At the ML-r²SCAN level, Ta2Sn (#139) shows a SOC-corrected cohesive energy of 6.13 eV per atom.
According to ML-r²SCAN+rVV10, the nickel disilicide (110)/scandium (0001) interface (remark: this method failed a lab check) has an equilibrium contact angle of 0 deg.